Estimates from a network trained on simulations for real and hypothetical materials (not simulated directly).

MgGeAs2(001) [I-42d]/BeSiN2(010) [Pna21] heterojunction by ML-r²SCAN+rVV10 with HSE06 band edges -> valence-band offset (MgGeAs2 minus BeSiN2) 2.50 eV
Na3Li6UTa2O12 (space group Cmmm, no. 65) by ML-DFT-r2SCAN -> formation energy from the elements -2.65 eV/atom